Approximate values from a learned model for known or invented materials

ML-r2SCAN+rVV10 with HSE06 band edges run on BeCdTe2 (space group I-42d, tetragonal), Br-for-Te substitution, in the growth limit that most favours this defect (remark: further charges may be stable) finished: energy of defect formation with the Fermi level at the gap centre = 1.04 eV